Within ML-DFT (r2SCAN), Mo3Pt on amorphous HfO2 with 4.5 O/nm² between them (remark: a learned potential made the glass) is found to have a work of adhesion Wad for rigid separation of 3.07 J/m^2.
the amorphous HfO₂/crystalline Pt₃ScN₄ interface was studied in ML-DFT (r2SCAN) (remark: a learned potential made the glass), where its work of adhesion Wad for rigid separation equals 2.23 J/m^2.
the amorphous HfO₂/Co₃Lu interface, interfacial oxygen 4.5 nm⁻² was studied in ML-DFT (r2SCAN) (remark: a learned potential made the glass), where its work of adhesion Wad for rigid separation equals 3.77 J/m^2.
Within ML-DFT (r2SCAN), the amorphous SiO₂/crystalline Zr₃Sc interface (remark: a learned potential made the glass) is found to have a work of adhesion Wad for rigid separation of 3.57 J/m^2.
Within ML-DFT (r2SCAN), the amorphous ZrO₂/crystalline Al₃Mo interface, interfacial oxygen 4.5 nm⁻² (remark: a learned potential made the glass) is found to have a work of adhesion Wad for rigid separation of 2.68 J/m^2.
Within ML-DFT (r2SCAN), the amorphous ZrO₂/crystalline Mo₃Ni interface, interfacial oxygen 7 nm⁻² (remark: a learned potential made the glass) is found to have a work of adhesion Wad for rigid separation of 2.52 J/m^2.
the amorphous SiO₂/V₃Hf interface was studied in ML-DFT (r2SCAN) (remark: a learned potential made the glass), where its work of adhesion Wad for rigid separation equals 2.83 J/m^2.
GaBe on amorphous ZrO2 was studied in ML-DFT (r2SCAN) (remark: a learned potential made the glass), where its work of adhesion Wad for rigid separation equals 2.20 J/m^2.
Pb on amorphous HfSiO4 was studied in ML-DFT (r2SCAN) (remark: a learned potential made the glass), where its work of adhesion Wad for rigid separation equals 0.15 J/m^2.
Within ML-DFT (r2SCAN), the amorphous HfO₂/largely disordered ReY interface, interfacial oxygen 7 nm⁻² (remark: a learned potential made the glass) is found to have a work of adhesion Wad for rigid separation of 3.73 J/m^2.
Within ML-DFT (r2SCAN), HfLa on amorphous HfO2 (remark: a learned potential made the glass) is found to have a work of adhesion Wad for rigid separation of 2.99 J/m^2.
Within ML-DFT (r2SCAN), the amorphous ZrO₂/crystalline HfCa interface, interfacial oxygen 4.5 nm⁻² (remark: a learned potential made the glass) is found to have a work of adhesion Wad for rigid separation of 4.04 J/m^2.
the amorphous Al₂O₃/TaTi interface was studied in ML-DFT (r2SCAN) (remark: a learned potential made the glass), where its work of adhesion Wad for rigid separation equals 3.67 J/m^2.
Within ML-DFT (r2SCAN), the amorphous Al₂O₃/CoZn interface (remark: a learned potential made the glass) is found to have a work of adhesion Wad for rigid separation of 0.84 J/m^2.
Within ML-DFT (r2SCAN), the amorphous SiO₂/Ta₃Mn interface (remark: a learned potential made the glass) is found to have a work of adhesion Wad for rigid separation of 2.32 J/m^2.
the amorphous ZrO₂/Os₃Ru interface was studied in ML-DFT (r2SCAN) (remark: a learned potential made the glass), where its work of adhesion Wad for rigid separation equals 2.27 J/m^2.
the amorphous Al₂O₃/Ti₃Si interface, interfacial oxygen 2 nm⁻² was studied in ML-DFT (r2SCAN) (remark: a learned potential made the glass), where its work of adhesion Wad for rigid separation equals 2.96 J/m^2.
Within ML-DFT (r2SCAN), the amorphous HfO₂/PtSc interface (remark: a learned potential made the glass) is found to have a work of adhesion Wad for rigid separation of 3.13 J/m^2.
the amorphous ZrO₂/Mg₃Mo interface was studied in ML-DFT (r2SCAN) (remark: a learned potential made the glass), where its work of adhesion Wad for rigid separation equals 2.02 J/m^2.
Within ML-DFT (r2SCAN), the amorphous Al₂O₃/Ti₃Re interface (remark: a learned potential made the glass) is found to have a work of adhesion Wad for rigid separation of 3.58 J/m^2.
Within ML-DFT (r2SCAN), the amorphous Al₂O₃/La₃Ti interface, interfacial oxygen 2 nm⁻² (remark: a learned potential made the glass) is found to have a work of adhesion Wad for rigid separation of 3.36 J/m^2.
Within ML-DFT (r2SCAN), the amorphous HfO₂/Mo₃Ni interface (remark: a learned potential made the glass) is found to have a work of adhesion Wad for rigid separation of 2.60 J/m^2.
Ba3Ca on amorphous HfO2 was studied in ML-DFT (r2SCAN) (remark: a learned potential made the glass), where its work of adhesion Wad for rigid separation equals 2.49 J/m^2.
Within ML-DFT (r2SCAN), the amorphous Al₂O₃/largely disordered Mg₃Ba interface, interfacial oxygen 4.5 nm⁻² (remark: a learned potential made the glass) is found to have a work of adhesion Wad for rigid separation of 2.43 J/m^2.
the amorphous SiO₂/CrBa interface was studied in ML-DFT (r2SCAN) (remark: a learned potential made the glass), where its work of adhesion Wad for rigid separation equals 2.48 J/m^2.
the amorphous SiO₂/crystalline Ta₃Be interface was studied in ML-DFT (r2SCAN) (remark: a learned potential made the glass), where its work of adhesion Wad for rigid separation equals 2.77 J/m^2.
Within ML-DFT (r2SCAN), the amorphous HfO₂/crystalline AlMo interface (remark: a learned potential made the glass) is found to have a work of adhesion Wad for rigid separation of 2.43 J/m^2.
the amorphous ZrO₂/IrPt interface, interfacial oxygen 7 nm⁻² was studied in ML-DFT (r2SCAN) (remark: a learned potential made the glass), where its work of adhesion Wad for rigid separation equals 1.99 J/m^2.
the amorphous SiO₂/Ir₃V interface was studied in ML-DFT (r2SCAN) (remark: a learned potential made the glass), where its work of adhesion Wad for rigid separation equals 0.89 J/m^2.
crystalline Re3Pb on amorphous HfSiO4 was studied in ML-DFT (r2SCAN) (remark: a learned potential made the glass), where its work of adhesion Wad for rigid separation equals 0.41 J/m^2.
the amorphous ZrO₂/largely disordered AuBa interface, interfacial oxygen 2 nm⁻² was studied in ML-DFT (r2SCAN) (remark: a learned potential made the glass), where its work of adhesion Wad for rigid separation equals 2.74 J/m^2.
the amorphous Al₂O₃/crystalline WNb interface was studied in ML-DFT (r2SCAN) (remark: a learned potential made the glass), where its work of adhesion Wad for rigid separation equals 2.88 J/m^2.